# Surrogate-model predictions for possibly hypothetical materials

tetragonal AuInTe2 (#121) by ML-r2SCAN and r2SCAN+rVV10 => static k value 11
triclinic CsCdSb (#2) by ML-r2SCAN and r2SCAN+rVV10 => static k value 14
hexagonal La3WO6(BO3) (#173) by ML-r2SCAN => static k value 18
Ho2CoO4 (I4/mcm) by ML-r2SCAN+U and HSE06 => static k value 21
rhombohedral RbLaO2 (#166) by ML-r2SCAN and HSE06 => static k value 19
MgMoO4 (P2/c) by ML-r2SCANh => static k value 14
tetragonal Sr2CaMoO6 (#87) by ML-r2SCAN+U, with HSE06's ε∞ => static k value 27
monoclinic LuV3O9 (#15) by ML-r2SCAN => static k value 9
Ag3SeF (R3) by ML-r2SCAN => static k value 15
orthorhombic ZrPb7O16 (#71) by ML-HSE06 => static k value 20
rhombohedral SnInAsS (#160) by ML-r2SCAN and r2SCAN+rVV10 => static k value 12
orthorhombic Al2PN3 (#58) by ML-r2SCAN => static k value 9
monoclinic Na3Li6CuAu2O6 (#4) by ML-r2SCAN and HSE06 => static k value 9
monoclinic MgAlCrSe4 (#8) by ML-r2SCAN and PBEsol+U => static k value 14
HfV4O12 (C2) by ML-r2SCAN => static k value 13
Sc2CO5 (C2/c) by ML-r2SCAN => static k value 14
triclinic KAg3TiS4 (#1) by ML-r2SCAN and r2SCAN+rVV10 => static k value 10
tetragonal germanium disulfide (#122) by ML-r2SCAN and r2SCAN+rVV10 => static k value 8
triclinic MgV2F12 (#2) by ML-r2SCAN+U+rVV10 and HSE06 => static k value 5.6
cubic GdSiO3 (#216) by ML-r2SCAN => static k value 12
rhombohedral LiYTe2 (#166) by ML-HSE06+D3 => static k value 19
HgGe2Pb3F16 (Cmc21) by ML-r2SCAN => static k value 17
triclinic Ba6Sm6Ti3O23 (#2) by ML-r2SCAN => static k value 31
hexagonal rubidium tetratitanate (#176) by ML-r2SCAN => static k value 20
orthorhombic rubidium beryllium phosphate (#33) by ML-r2SCAN => static k value 6.3
monoclinic Zn2WO5 (#14) by ML-r2SCAN0 => static k value 15
monoclinic CaMgMo2O8 (#14) by ML-r2SCAN => static k value 8
rhombohedral ordered CaTe0.25Se0.75 (#160) by ML-r2SCAN and r2SCAN+rVV10 => static k value 6.0
tetragonal Ba2HfO4 (#91) by ML-r2SCANh => static k value 21
Ac2Sc3V3O15 (R-3) by ML-r2SCAN => static k value 21
Dy2Be2GeO7 (P-421m) by ML-r2SCAN => static k value 12
cubic magnesium sulfate (#216) by ML-r2SCAN => static k value 3.6